According to ML-r2SCAN, intermetallic HfIn4 (P4/mmm, tetragonal) has a solar absorptance of an opaque sample of 33.2 %.
At the ML-r2SCAN level, TiIr5Pd2 (P-4m2) shows a solar absorptance of an opaque sample of 27.6 %.
According to ML-r2SCAN, hafnium ruthenium sulfide (Hf4RuS8) (C2/m, monoclinic) has a solar absorptance of an opaque sample of 65.5 %.
According to ML-r2SCAN, GeCd8Al4 (C2, monoclinic) has a solar absorptance of an opaque sample of 20.2 %.
At the ML-r2SCAN level, intermetallic LaCu2Sc2 (I4/mmm, tetragonal) shows a solar absorptance of an opaque sample of 40.0 %.
At the ML-r2SCAN level, Fe3Tc3Pd2 (Pm-3m) shows a solar absorptance of an opaque sample of 30.6 %.
According to ML-r2SCAN, SrMgAu2Al2 (P-3m1) has a solar absorptance of an opaque sample of 37.8 %.
At the ML-r2SCAN level, niobium manganese boride (NbMnB3) (Cmcm, orthorhombic) shows a solar absorptance of an opaque sample of 42.2 %.
According to ML-r2SCAN, intermetallic LaPtZn2 (Pm-3m, cubic) has a solar absorptance of an opaque sample of 40.7 %.
At the ML-r2SCAN level, silver thallium calcium sulfide (Ag2TlCaS4) (I-4, tetragonal) shows a solar absorptance of an opaque sample of 75.4 %.
According to ML-r2SCAN, rhodium platinum germanide (Rh3PtGe2) (Pmc21, orthorhombic) has a solar absorptance of an opaque sample of 41.4 %.
At the ML-r2SCAN level, copper scandium sulfide (Cu4ScS4) (I-42m, tetragonal) shows a solar absorptance of an opaque sample of 75.0 %.
According to ML-r2SCAN, La2Ni4InBi3 (P-4m2) has a solar absorptance of an opaque sample of 47.3 %.
At the ML-r2SCAN level, LaAuPt2Ge2 (P-3m1) shows a solar absorptance of an opaque sample of 40.9 %.
At the ML-r2SCAN level, platinum tin antimonide (Pt3Sn2Sb) (Cmcm, orthorhombic) shows a solar absorptance of an opaque sample of 32.6 %.
According to ML-r2SCAN, calcium copper indium arsenide (Ca2Cu4InAs3) (P-4m2, tetragonal) has a solar absorptance of an opaque sample of 49.5 %.
At the ML-r2SCAN level, intermetallic Y2RhPt3Al4 (P-4m2, tetragonal) shows a solar absorptance of an opaque sample of 38.0 %.
At the ML-r2SCAN level, YCuIn (P-62m) shows a solar absorptance of an opaque sample of 43.3 %.
At the ML-r2SCAN level, intermetallic Mg3Ga5 (Cmcm, orthorhombic) shows a solar absorptance of an opaque sample of 33.3 %.
At the ML-r2SCAN level, VRh5Au2 (I4/mmm) shows a solar absorptance of an opaque sample of 24.1 %.
According to ML-r2SCAN, intermetallic SrMnZn2 (R-3m, rhombohedral) has a solar absorptance of an opaque sample of 39.8 %.
At the ML-r2SCAN level, zinc germanide (ZnGe) (Imma, orthorhombic) shows a solar absorptance of an opaque sample of 35.7 %.
At the ML-r2SCAN level, lead calcium tantalum oxide (Pb4CaTa3O12) (Im-3m, cubic) shows a solar absorptance of an opaque sample of 80.1 %.
At the ML-r2SCAN level, NiPtCuAl (F-43m) shows a solar absorptance of an opaque sample of 35.4 %.